A fitted model's guesses for possibly hypothetical materials (not simulated directly).

When Li6V10ZnAgRh6 (space group Amm2) is calculated with ML-r²SCAN, the shear modulus is 49 GPa.
We ran ML-r²SCAN, from the Fermi surface on Pt2Ir4Ga (space group I-42m) and found that its mean plasma energy ħω_p is 3.69 eV.
We ran ML-r²SCAN on yttrium carbodiimide (Y2(CN2)3) (space group C2/m) and found that its high-frequency dielectric constant ε∞ is 4.27.
We ran ML-r²SCAN on LaTaO3(010) (space group Pmn21) and found that its E_vac − E_VBM is 3.18 eV.